Approximate values from a learned model for known or invented materials (not simulated directly):

ML-DFT (r2SCAN) gives NbCr₂ in contact with InAlAs₂(001) an interface energy per unit area of 0.7 J/m².

ML-r2SCAN+rVV10 predicts that a film of Pnma Sb₂S₃(100) on R3m Sb₂TeSe₂(0001) (remark: this method failed a lab check) has a work of separation (WoS) of 0.3 J/m².